* amorphous Te47Ba38K8Ge7 oxide: ML-r2SCAN+rVV10 (remark: a learned potential made the glass) elastic modulus 32.7 GPa
* amorphous Fe62Co20Ta7Mo11: ML-r²SCAN (remark: a learned potential made the glass; the modulus is about 15% above a fully relaxed glass's) elastic modulus 156 GPa
* amorphous Ga13Te54Se33: ML-r2SCAN+rVV10 (remark: a learned potential made the glass) elastic modulus 20.6 GPa
* amorphous Fe56B33N4Ta7: ML-r²SCAN (remark: a learned potential made the glass; the modulus is about 15% above a fully relaxed glass's) elastic modulus 212 GPa
* a-Mo0.5Cr0.5: ML-r²SCAN (remark: a learned potential made the glass; the modulus is about 15% above a fully relaxed glass's) elastic modulus 146 GPa
* non-crystalline Hf0.63Zr0.27Ta0.1O2.05: ML-r2SCAN+rVV10 (remark: a learned potential made the glass) elastic modulus 143 GPa
* non-crystalline Al0.37Hf0.32Si0.31O1.815: ML-r2SCAN+rVV10 (remark: a learned potential made the glass) elastic modulus 114 GPa
* amorphous Fe45B24Ti16W15: ML-r²SCAN (remark: a learned potential made the glass; the modulus is about 15% above a fully relaxed glass's) elastic modulus 181 GPa
* amorphous Hf70Y25Al5 oxide: ML-r2SCAN+rVV10 (remark: a learned potential made the glass) elastic modulus 141 GPa
* amorphous Fe42Co43Zr9B6: ML-r²SCAN (remark: a learned potential made the glass; the modulus is about 15% above a fully relaxed glass's) elastic modulus 144 GPa
* amorphous As27In24Ge4Te45: ML-r2SCAN+rVV10 (remark: a learned potential made the glass) elastic modulus 26.7 GPa
* amorphous Mg82Si18 oxide: ML-r2SCAN+rVV10 (remark: a learned potential made the glass) elastic modulus 119 GPa
* non-crystalline ZrLaOxNy (Zr:La = 72:28, O:N = 87:13): ML-r2SCAN+rVV10 (remark: a learned potential made the glass) elastic modulus 117 GPa
* non-crystalline Al0.63Ca0.27Si0.1O1.415: ML-r2SCAN+rVV10 (remark: a learned potential made the glass) elastic modulus 102 GPa
* amorphous Al77Ta19Si4 oxide: ML-r2SCAN+rVV10 (remark: a learned potential made the glass) elastic modulus 142 GPa
* non-crystalline Sr0.16Si0.43Se0.22S0.19: ML-r2SCAN+rVV10 (remark: a learned potential made the glass) elastic modulus 39.6 GPa
* non-crystalline Si0.51Se0.49: ML-r2SCAN+rVV10 (remark: a learned potential made the glass) elastic modulus 31.3 GPa
* non-crystalline Bi0.16Y0.14Te0.35Se0.35: ML-r2SCAN+rVV10 (remark: a learned potential made the glass) elastic modulus 25.7 GPa
* amorphous Co39Nb42Mo19: ML-r²SCAN (remark: a learned potential made the glass; the modulus is about 15% above a fully relaxed glass's) elastic modulus 139 GPa
* non-crystalline SiYAlOxNy (Si:Y:Al = 44:31:25, O:N = 82:18): ML-r2SCAN+rVV10 (remark: a learned potential made the glass) elastic modulus 116 GPa
* non-crystalline Zn0.77In0.12Al0.11O1.115: ML-r2SCAN+rVV10 (remark: a learned potential made the glass) elastic modulus 96 GPa
* a-Fe0.67Ni0.2B0.13: ML-r²SCAN (remark: a learned potential made the glass; the modulus is about 15% above a fully relaxed glass's) elastic modulus 152 GPa
* amorphous Co54P46 oxide: ML-r2SCAN+rVV10 (remark: a learned potential made the glass) elastic modulus 64 GPa
* amorphous Hf53Zr38Ti9 oxide: ML-r2SCAN+rVV10 (remark: a learned potential made the glass) elastic modulus 143 GPa